Learned estimates of DFT results for materials that may not exist

Ag3(TaF6)F2 (C222) by ML-HSE => optical dielectric constant 2.38
KZnBr3·2H2O (P21/c) by ML-r²SCAN => electronic contribution to the dielectric constant from r2SCAN 2.68
MgAl2SnN4 (P-421c) by ML-r2SCAN and HSE06 => optical dielectric constant 4.71
Cl5MnPbTl (C2/c, monoclinic) by ML-HSE => optical dielectric constant 3.38
Ba3O13V4 (C2/c, monoclinic) by ML-r²SCAN => optical dielectric constant 3.28
Na3S3Sb (P2_13, cubic) by ML-HSE => optical dielectric constant 4.48
AgCoS2 (C2/m) by ML-HSE => optical dielectric constant 10.3
K4BaY2ZnRe6S17 (P21/c) by ML-HSE => optical dielectric constant 6.12
CuNaSe4Y2 (P2/m, monoclinic) by ML-r²SCAN => electronic contribution to the dielectric constant from r2SCAN 6.69
InAlIrO6 (P-31c) by ML-HSE => optical dielectric constant 6.74
CsZnF3 (Pnma) by ML-HSE => optical dielectric constant 2.34
FO3V2 (P2_1, monoclinic) by ML-HSE => optical dielectric constant 6.38
SiTeSe (P21/c) by ML-r²SCAN => electronic contribution to the dielectric constant from r2SCAN 6.04
Ca2STe (I-42d, tetragonal) by ML-r2SCAN+rVV10 and PBEsol+U => optical dielectric constant 4.16
Ba3SrZrPbO10 (P21/c) by ML-r²SCAN => optical dielectric constant 4.39
Ag3O3Sc (P-1, triclinic) by ML-HSE => optical dielectric constant 5.69